These calculated values have been blurred a little, so none is exact

According to approximate HSE06, a F-on-O substitution next to the H interstitial (F_O–H_i) in rutile GeO2 in P42/mnm, #136 has a binding energy (positive if they attract) (between neutral defects) of 0.01 eV.
According to approximate HSE06, a N vacancy next to the H interstitial (V_N–H_i) in beta-Si3N4 has a binding energy (positive if they attract) (Fermi level at the valence band's top) of -0.76 eV.
At the approximate HSE06 level, a C-on-N substitution next to a Zr-on-Al substitution (CN–ZrAl) in w-AlN shows a binding energy (positive if they attract) (Fermi level at the conduction band's bottom) of 0 eV.
At the approximate HSE06 level, a La-on-Zr substitution next to the F interstitial (La_Zr–F_i) in m-ZrO2 (remark: F_i can rearrange into a lower defect) shows a binding energy (positive if they attract) (La_Zr(-1) + F_i(-1) → La_Zr–F_i(-2)) of 0.75 eV.
At the approximate HSE06 level, an O vacancy next to an O vacancy (VO–VO) in orthorhombic Hf1 O2 in Pca21, #29 shows a binding energy (positive if they attract) (v_O(+1) + v_O(+1) → v_O–v_O(+2)) of 0.17 eV.
According to approximate HSE06, an As-on-Si substitution next to a C vacancy (AsSi–VC) in 4H-SiC has a binding energy (positive if they attract) (As_Si(+1) + v_C(+2) → As_Si–v_C(+3)) of -0.2 eV.
At the approximate HSE06 level, an Al-on-Zn substitution next to a Cl-on-S substitution (AlZn–ClS) in zinc-blende ZnS (remark: the host may rearrange around Al_Zn–Cl_S(0)) shows a binding energy (positive if they attract) (Al_Zn(+1) + Cl_S(+1) + 2 e⁻ → Al_Zn–Cl_S(0)) of 0.57 eV.
At the approximate HSE06 level, C on Al's site next to Mg on Al's site in α-Al2O3 in R-3c shows a binding energy (positive if they attract) (C_Al(+1) + Mg_Al(-1) → C_Al–Mg_Al(0)) of 0.79 eV.
According to approximate HSE06, a Mg-on-Si substitution next to a Zr-on-Si substitution (MgSi–ZrSi) in alpha-quartz SiO2 in P3221, #154 (remark: Mg_Si–Zr_Si(0) has rearranged away from the named sites; the host may rearrange around Mg_Si–Zr_Si(0); the host may rearrange around Mg_Si(0)) has a binding energy (positive if they attract) (Mg_Si(0) + Zr_Si(0) → Mg_Si–Zr_Si(0)) of 1.92 eV.
According to approximate HSE06, Mg on Hf's site next to Y on Zr's site in HfZrO4 in Pc (an ordered alloy) (remark: the host may rearrange around Mg_Hf–Y_Zr(0); the host may rearrange around Mg_Hf(+1); a lower state of Mg_Hf(+1) may be missing) has a binding energy (positive if they attract) (Mg_Hf(+1) + Y_Zr(-1) → Mg_Hf–Y_Zr(0)) of 0.71 eV.
At the approximate HSE06 level, a Be-on-Ga substitution next to a Sc-on-Ga substitution (BeGa–ScGa) in wurtzite GaN in P63mc, #186 shows a binding energy (positive if they attract) (Be_Ga(-1) + Sc_Ga(0) → Be_Ga–Sc_Ga(-1)) of -0.16 eV.
At the approximate HSE06 level, P on Te's site next to interstitial H in ZnTe in F-43m shows a binding energy (positive if they attract) (P_Te(-1) + H_i(+1) → P_Te–H_i(0)) of 1.15 eV.
At the approximate HSE06 level, an Ag-on-Zn substitution next to an O vacancy (AgZn–VO) in B4 ZnO shows a binding energy (positive if they attract) (Ag_Zn(-1) + v_O(+2) → Ag_Zn–v_O(+1)) of 1.61 eV.
At the approximate HSE06 level, Al at a substitutional site next to Si at a substitutional site (AlC–SiC) in cubic C in Fd-3m, #227 shows a binding energy (positive if they attract) (between neutral defects) of -1.31 eV.
At the approximate HSE06 level, a F-on-O substitution next to a Ti vacancy (FO–VTi) in tetragonal SrTiO3 in I4/mcm, #140 (remark: sensitive to the host's soft mode; the perfect host can distort, which the reference lacks; the host may rearrange around F_O–v_Ti(+1); F_O–v_Ti can rearrange into a lower defect; the host may rearrange around v_Ti(0); v_Ti can rearrange into a lower defect) shows a binding energy (positive if they attract) (F_O(+1) + v_Ti(0) → F_O–v_Ti(+1)) of 0.39 eV.
At the approximate HSE06 level, a S vacancy next to the H interstitial (V_S–H_i) in 2H-WS2 in P63/mmc, #194 shows a binding energy (positive if they attract) (v_S(-1) + H_i(0) → v_S–H_i(-1)) of 2.32 eV.
According to approximate HSE06, an In-on-Zn substitution next to a Li-on-Zn substitution (InZn–LiZn) in cubic ZnSe has a binding energy (positive if they attract) (Fermi level at the conduction band's bottom) of 0.28 eV.
At the approximate HSE06 level, a Ga vacancy next to the H interstitial (V_Ga–H_i) in ZB GaAs (remark: v_Ga–H_i can rearrange into a lower defect; v_Ga can rearrange into a lower defect) shows a binding energy (positive if they attract) (Fermi level at mid-gap) of 2.09 eV.
According to approximate HSE06, a N-on-O substitution next to a N-on-O substitution (NO–NO) in rock-salt MgO has a binding energy (positive if they attract) (Fermi level at the conduction band's bottom) of -0.61 eV.
At the approximate HSE06 level, Al at a substitutional site next to B at a substitutional site (AlSi–BSi) in diamond cubic Si shows a binding energy (positive if they attract) (Al_Si(-1) + B_Si(-1) + h⁺ → Al_Si–B_Si(-1)) of 0.07 eV.
At the approximate HSE06 level, an Al-on-Zn substitution next to the O self-interstitial (Al_Zn–O_i) in monoclinic Ga1 In1 O4 Zn1 in P2/m, #10 (alloy in an ordered configuration) shows a binding energy (positive if they attract) (Al_Zn(+1) + O_i(0) → Al_Zn–O_i(+1)) of 0.11 eV.
According to approximate HSE06, F on O's site next to a vacancy of N in Si2N2O in Cmc21 (remark: F_O–v_N can rearrange into a lower defect; v_N can rearrange into a lower defect) has a binding energy (positive if they attract) (F_O(+1) + v_N(+1) → F_O–v_N(+2)) of -0.66 eV.
At the approximate HSE06 level, a N-on-O substitution next to a W-on-In substitution (NO–WIn) in bixbyite In2O3 in Ia-3, #206 (remark: the host may rearrange around N_O–W_In(+5); N_O–W_In(+5) may not be converged) shows a binding energy (positive if they attract) (N_O(+2) + W_In(+3) → N_O–W_In(+5)) of -1.51 eV.
According to approximate HSE06, a Hf-on-La substitution next to a La vacancy (HfLa–VLa) in hexagonal La2O3 in P-3m1, #164 (remark: a level of Hf_La(0) may be missing; the host may rearrange around v_La(0)) has a binding energy (positive if they attract) (between neutral defects) of 4.91 eV.
According to approximate HSE06, a La-on-Ca substitution next to a La-on-Ca substitution (LaCa–LaCa) in cubic Ca1 F2 in Fm-3m, #225 (remark: the host may rearrange around La_Ca–La_Ca(-2); the host may rearrange around La_Ca(-1)) has a binding energy (positive if they attract) (La_Ca(-1) + La_Ca(-1) → La_Ca–La_Ca(-2)) of 0.56 eV.
At the approximate HSE06 level, Te on As's site next to a vacancy of In in CuAu-I ordered InGaAs2 in P-4m2 (an ordered alloy) (remark: v_In can rearrange into a lower defect) shows a binding energy (positive if they attract) (Te_As(+1) + v_In(-1) → Te_As–v_In(0)) of 0.79 eV.
At the approximate HSE06 level, P on Si's site next to a vacancy of O in HfSiO4 in I41/amd shows a binding energy (positive if they attract) (P_Si(+1) + v_O(0) → P_Si–v_O(+1)) of 1.36 eV.
According to approximate HSE06, a S-on-O substitution next to a Zn-on-Ga substitution (SO–ZnGa) in beta-Ga2O3 has a binding energy (positive if they attract) (Fermi level at mid-gap) of 0.35 eV.
At the approximate HSE06 level, an O vacancy next to the H interstitial (V_O–H_i) in cubic Sc2O3 in Ia-3, #206 (remark: the atom fills the vacancy) shows a binding energy (positive if they attract) (v_O(+1) + H_i(-1) → v_O–H_i(0)) of 1.18 eV.
According to approximate HSE06, a S-on-N substitution next to a S-on-N substitution (SN–SN) in cubic B1 N1 in F-43m, #216 has a binding energy (positive if they attract) (Fermi level at the conduction band's bottom) of 0.57 eV.
At the approximate HSE06 level, a Si-on-Al substitution next to a Sr-on-La substitution (SiAl–SrLa) in rhombohedral LaAlO3 shows a binding energy (positive if they attract) (Si_Al(+1) + Sr_La(0) → Si_Al–Sr_La(+1)) of -0.03 eV.
According to approximate HSE06, Bi at a substitutional site next to a vacancy (BiGe–VGe) in diamond-cubic Ge has a binding energy (positive if they attract) (Fermi level at the valence band's top) of 1.15 eV.